Estimated by a model fitted to DFT

We ran ML-predicted HSE06 on a complex of Sb at a Ge site and a K_i interstitial in germanium and found that its pair binding energy at total charge 0 is -0.07 eV. We ran ML-HSE06 on a complex of phosphorus at a carbon site and a vacant carbon site in 4H-SiC [P63mc] and found that its binding energy (positive if they attract) (P_C(+1) + v_C(-1) → P_C–v_C(0)) is 1.39 eV. We ran ML-HSE06 on a complex of the Fe interstitial and O at an interstitial site at nearest-neighbour separation in cuprite Cu2O and found that its energy released by the reaction Fe_i(+1) + O_i(0) → Fe_i–O_i(+1) is 1.01 eV. We ran ML-estimated HSE06 on a complex of an As_W substitution and an extra, interstitial O atom in 2H-WS2 [P63/mmc] and found that its pair binding energy (As_W(0) + O_i(0) → As_W–O_i(0)) is 0.22 eV. When the C_Y substitutional defect in the first coordination shell of substitutional As on the Y site in bixbyite Y2O3 is calculated with ML-predicted HSE06, the energy released by the reaction As_Y(0) + C_Y(+1) → As_Y–C_Y(+1) is 1.53 eV. We ran ML-HSE06 on Nb substituting for Hf beside N replacing an O atom in polar orthorhombic HfO2 and found that its defect-pair binding energy for N_O(+5) + Nb_Hf(+1) → N_O–Nb_Hf(+6) is -0.27 eV. When F on the P site paired with O at a P site in zinc-blende GaP [F-43m] is calculated with surrogate HSE06, the binding energy (attraction positive) for F_P(0) + O_P(+1) → F_P–O_P(+1) is 0.99 eV. We ran ML-predicted HSE06 on a complex of the La-on-Zn substitution and Ga occupying one Zn site at nearest-neighbour separation in wurtzite ZnO and found that its binding energy (positive if they attract) (between neutral defects) is -0.39 eV. We ran estimated HSE06 on the Ge_In-Ta_In pair in cubic In2O3 and found that its binding energy for Ge_In(+1) + Ta_In(+2) → Ge_In–Ta_In(+3) is -0.49 eV. When Be on Hf's site next to Sb on Zr's site in Hf0.5Zr0.5O2 in hafnia's polar orthorhombic form, with Hf and Zr in alternate (001) planes is calculated with ML-estimated HSE06, the binding energy (positive if they attract) (Be_Hf(-2) + Sb_Zr(+1) → Be_Hf–Sb_Zr(-1)) is 0.7 eV. When the F interstitial and Cr at an interstitial site side by side in zinc-blende BAs is calculated with ML-HSE06, the complex binding energy for total charge 0 is 0.98 eV. When the B_Mg-P_Mg complex in rock-salt MgO is calculated with ML-HSE06, the fixed-charge binding energy for B_Mg(-1) + P_Mg(-1) → B_Mg–P_Mg(-2) is 3.15 eV. We ran ML-estimated HSE06 on a complex of Ga on the Se site and Sn at a W site in 2H-WSe2 and found that its binding energy associated with Ga_Se(+1) + Sn_W(0) → Ga_Se–Sn_W(+1) is 0.53 eV. We ran ML-predicted HSE06 on a complex of As at an O site and N at an O site in α-Al2O3 and found that its complex binding energy, As_O(0) + N_O(0) → As_O–N_O(0) is 1.53 eV. When Cd on In's site next to Zr on In's site in zinc-blende InP is calculated with estimated HSE06, the binding energy (positive if they attract) (Fermi level at the conduction band's bottom) is 0.32 eV. When the S_C-Be_i complex in C [Fd-3m] is calculated with ML-predicted HSE06, the binding energy associated with S_C(-1) + Be_i(0) → S_C–Be_i(-1) is 2.08 eV. We ran estimated HSE06 on a complex of one Cl atom in place of a host N atom and one C atom in place of a host Al atom at nearest-neighbour separation in wurtzite AlN [P63mc] and found that its energy lowering upon pairing, C_Al(+1) + Cl_N(+2) → C_Al–Cl_N(+3) is 0.18 eV. We ran ML-predicted HSE06 on the nearest-neighbour configuration of the B-on-Si substitution and Sn at a site normally held by Hf in HfSiO4 [I41/amd] and found that its binding energy for B_Si(-1) + Sn_Hf(-2) → B_Si–Sn_Hf(-3) is -0.41 eV. We ran surrogate HSE06 on the Ga_Sb-Ti_Ga complex in zinc-blende GaSb and found that its binding energy (positive if they attract) (between neutral defects) is 1.22 eV. When Mn in place of one Sn atom paired with a Na interstitial in rutile SnO2 is calculated with ML-estimated HSE06, the neutral complex dissociation energy is 1.12 eV. We ran estimated HSE06 on the Cd_Ge-V_Ge complex in rutile GeO2 and found that its energy gain upon Cd_Ge(-2) + v_Ge(-3) → Cd_Ge–v_Ge(-5) is -1.21 eV. We ran ML-estimated HSE06 on the nearest-neighbour configuration of one Si atom in place of a host Mo atom and a single Zr atom replacing Mo in 2H-MoS2 [P63/mmc] and found that its complex binding energy, Si_Mo(-1) + Zr_Mo(-2) → Si_Mo–Zr_Mo(-3) is -0.5 eV. When Ga on Zn's site next to Nb on In's site in crystalline InGaZnO4, with Ga and Zn ordered in rows is calculated with ML-estimated HSE06, the complex binding energy with E_F at the valence band's top is -0.56 eV. We ran estimated HSE06 on aluminum substituting for silicon paired with a gallium atom occupying a silicon site in zinc-blende SiGe (an ordered alloy) and found that its neutral binding energy is -0.31 eV. We ran estimated HSE06 on a nearest-neighbor pair of the Ga vacancy and a Ge atom occupying a Ga site in zinc-blende GaAs and found that its binding energy (positive if they attract) (Ge_Ga(+1) + v_Ga(-1) → Ge_Ga–v_Ga(0)) is 0.42 eV. When As on B's site next to Ga on B's site in BN [F-43m] is calculated with estimated HSE06, the binding energy evaluated at the valence band's top is -0.02 eV. When La substituting for Zr beside In on the Zr site in monoclinic ZrO2 [P21/c] is calculated with surrogate HSE06, the pair binding energy at total charge 0 is 1.27 eV. We ran surrogate HSE06 on Al on Si's site next to Ga on Zr's site in ZrSiO4 [I41/amd] and found that its complex binding energy with E_F at the valence band's top is 0.68 eV. We ran ML-HSE06 on Ag on the Si site paired with a Ni_i interstitial in diamond cubic Si [Fd-3m] and found that its binding energy of the neutral pair is 0.8 eV. When the La_Si-P_Si pair in β-Si3N4 is calculated with estimated HSE06, the charge-conserving binding energy for La_Si(+1) + P_Si(+1) → La_Si–P_Si(+2) is 0.2 eV. When substitutional Se on the Te sublattice paired with a vacancy on the Cd site in zinc-blende CdTe is calculated with surrogate HSE06, the energy lowering upon pairing, Se_Te(0) + v_Cd(0) → Se_Te–v_Cd(0) is 0.23 eV. We ran ML-predicted HSE06 on substitutional Sn on the Al sublattice next to a F interstitial in zinc-blende AlAs and found that its binding energy (attraction positive) for Sn_Al(+1) + F_i(+1) → Sn_Al–F_i(+2) is -0.4 eV.